monoclinic CuGeO₃ (copper metagermanate) in P2₁/c, at 300 K | ML-r²SCAN | isotopically pure lattice thermal conductivity: 11.6 W/(m K)
cubic CsCo₂GeF₈ in Pm3̄m, at 300 K | ML-r²SCAN+U | isotopically pure lattice thermal conductivity: 1.84 W/(m K)
Li5AgSbAs in P-1, temperature: 300 | ML-r²SCAN | mean lattice thermal conductivity with one isotope of each element at 300 K by the Boltzmann equation in r2SCAN: 1.31 W/(m K)
hexagonal KCuTe in P6₃/mmc, at 300 K | ML-r²SCAN+rVV10 | isotopically pure lattice thermal conductivity: 3.3 W/(m K)
monoclinic Sr₃CaAu₄O₁₂ in C2, at 300 K | ML-r²SCAN+U | isotopically pure lattice thermal conductivity: 3.5 W/(m K)
trigonal GaSiPS in P3m1, at 300 K | ML-r²SCAN+rVV10 | isotopically pure lattice thermal conductivity: 43 W/(m K)
orthorhombic NbTcSe₄ in Pmma, temperature: 300 | ML-r²SCAN+rVV10 | mean lattice thermal conductivity with one isotope of each element at 300 K by the Boltzmann equation in r2SCAN: 24.0 W/(m K)
tetragonal BaMg₂As₂ in I4/mmm | ML-r²SCAN | mean lattice thermal conductivity with one isotope of each element at 300 K by the Boltzmann equation in r2SCAN: 3.12 W/(m K)
Ni2Ga2O5 in Cmcm, at 300 K | ML-r²SCAN+U | isotopically pure lattice thermal conductivity: 18.2 W/(m K)
rhombohedral Ba₂CaC₆O₆N₆ in R3̄ | ML-r²SCAN | mean lattice thermal conductivity with one isotope of each element at 300 K by the Boltzmann equation in r2SCAN: 2.44 W/(m K)
tetragonal AgSiBSe₄ in I4̄, at 300 K | ML-r²SCAN | isotopically pure lattice thermal conductivity: 2.34 W/(m K)
hexagonal AgAuAl₂O₄ in P6̄m2, at 300 K | ML-r²SCAN | isotopically pure lattice thermal conductivity: 36 W/(m K)
Sr3Te2S in Immm, at 300 K | ML-r²SCAN+rVV10 | isotopically pure lattice thermal conductivity: 4.6 W/(m K)
CdZnTeSe in R3m | ML-r²SCAN | mean lattice thermal conductivity with one isotope of each element at 300 K by the Boltzmann equation in r2SCAN: 6.7 W/(m K)
orthorhombic CrSbS₃ (chromium antimony trisulfide) in Pnma, at 300 K | ML-r²SCAN+rVV10 | isotopically pure lattice thermal conductivity: 3.7 W/(m K)
tetragonal MgSr₂O₄ in I4₁/amd, at 300 K | ML-r²SCAN+U | isotopically pure lattice thermal conductivity: 4.6 W/(m K)
Ca6Sn2SbF in Fm-3m, at 300 K | ML-r²SCAN | isotopically pure lattice thermal conductivity: 2.29 W/(m K)
orthorhombic Ca₃SbP in Pnma, at 300 K | ML-r²SCAN+rVV10 | isotopically pure lattice thermal conductivity: 1.21 W/(m K)
rhombohedral CuGaO₂ (copper(I) gallium oxide) in R3̄m, temperature: 300 | ML-r²SCAN | mean lattice thermal conductivity with one isotope of each element at 300 K by the Boltzmann equation in r2SCAN: 31.2 W/(m K)
CaAl2S4 in P4122, at 300 K | ML-r²SCAN+U | isotopically pure lattice thermal conductivity: 5.3 W/(m K)
rhombohedral Ra₂MgB₆O₁₂ in R3̄, at 300 K | ML-r²SCAN | isotopically pure lattice thermal conductivity: 2.50 W/(m K)
monoclinic Ag₄BeSi₂Te₇ in C2/c, temperature: 300 | ML-r²SCAN | mean lattice thermal conductivity with one isotope of each element at 300 K by the Boltzmann equation in r2SCAN: 0.54 W/(m K)
trigonal Sn₂Sb₂Se₅ in P3̄m1, at 300 K | ML-r²SCAN+rVV10 | isotopically pure lattice thermal conductivity: 1.20 W/(m K)
rhombohedral Zn₃Cd₃Hg₂Te₈ in R3m | ML-r²SCAN | mean lattice thermal conductivity with one isotope of each element at 300 K by the Boltzmann equation in r2SCAN: 1.40 W/(m K)
AlVO4 in I41md, at 300 K | ML-r²SCAN | isotopically pure lattice thermal conductivity: 7.0 W/(m K)
triclinic H₂₃C₁₈N₅O₂ in P1 | ML-r²SCAN | mean lattice thermal conductivity with one isotope of each element at 300 K by the Boltzmann equation in r2SCAN: 1.54 W/(m K)
BaSiP2 in I-42d, temperature: 300 | ML-r²SCAN+rVV10 | mean lattice thermal conductivity with one isotope of each element at 300 K by the Boltzmann equation in r2SCAN: 2.82 W/(m K)
monoclinic InGa₇Te₈Se₄ in Cc, at 300 K | ML-r²SCAN | isotopically pure lattice thermal conductivity: 1.96 W/(m K)
rhombohedral CaThSb₂ in R3̄m, temperature: 300 | ML-r²SCAN+rVV10 | mean lattice thermal conductivity with one isotope of each element at 300 K by the Boltzmann equation in r2SCAN: 7.3 W/(m K)
tetragonal CaZnMg₃₀O₃₂ in P4/mmm, at 300 K | ML-r²SCAN | isotopically pure lattice thermal conductivity: 28.1 W/(m K)
tetragonal Mg₃BN₃ (magnesium boronitride) in P4/mmm | ML-r²SCAN | mean lattice thermal conductivity with one isotope of each element at 300 K by the Boltzmann equation in r2SCAN: 15.6 W/(m K)
tetragonal MgCd₂As₂ in P4₂/nmc, temperature: 300 | ML-r²SCAN | mean lattice thermal conductivity with one isotope of each element at 300 K by the Boltzmann equation in r2SCAN: 0.86 W/(m K)